These calculated values have been blurred a little, so none is exact

α-Al2O3 (R-3c), Be on Al's site by approximate HSE06 -> thermodynamic charge transition level (+1/0) from the valence band 0.9 eV
baddeleyite-type HfO2, N at an interstitial site adjacent to interstitial N by approximate HSE06 -> ε(+2/0) referenced to the valence band edge 1.88 eV